Learned estimates of DFT results.

| formula | space group | system | functional | remark | result |
|---|---|---|---|---|---|
| monoclinic SnBeAsP | Cc | O substituting for As | an ML model of the study of a defect (r2SCAN, against HSE06's band edges) | further charges may be stable | defect's formation energy in mid-gap, under the growth that favours it 3.37 eV |
| orthorhombic IrBiSe | Pbca | P substituting for Se, defect formation energy minimized over growth conditions | ML-r2SCAN with HSE06 band edges | further charges may be stable | formation energy with Fermi level in mid gap 0.84 eV |
| tetragonal Ti₄Sr₃BaO₁₂ | P4/mmm | Zn interstitial | an ML model of the study of a defect (r2SCAN, against HSE06's band edges) | further charges may be stable | defect's formation energy in mid-gap, under the growth that favours it 1.60 eV |
| tetragonal AgInTe₂ (silver indium telluride) | I4̄2d | Pt substituting for In, defect formation energy minimized over growth conditions | ML-r2SCAN+rVV10 with HSE06 band edges | further charges may be stable | formation energy with Fermi level in mid gap 1.97 eV |